Estimated by a model fitted to DFT

a film of MoP(10-10) on Ca3AsN(100) was studied in estimated r2SCAN+rVV10 (remark: this method failed a lab check: work of separation), where its interfacial work of separation equals 1.26 J m⁻². a film of Sn(101) on LaB6(111) was studied in estimated r2SCAN+rVV10, where its interfacial work of separation equals 0.98 J m⁻². Within estimated r2SCAN+rVV10, Fm-3m NaCl(100) on C2/m MgMoO4(110) is found to have an interfacial work of separation of 0.24 J m⁻². Within estimated r2SCAN+rVV10, F-43m Li2AgSb(100) on Fm-3m LiI(100) is found to have an interfacial work of separation of 0.34 J m⁻².